Neural-network predictions (not calculations).

ZrZnBi2 (space group No. 62) was studied in ML-r²SCAN+rVV10, where its formation energy from the elements equals -0.25 eV/atom.

Hf2AlN (space group No. 166) was studied in ML-r²SCAN, where its bulk modulus B equals 160 GPa.